| formula | theory | shortest distance across [Å] |
|---|---|---|
| titanium disilicide (021) [Cmcm] with a Ti3Se4(10-10) overlayer, fit 4 | ML-r2SCAN+rVV10 | 2.44 |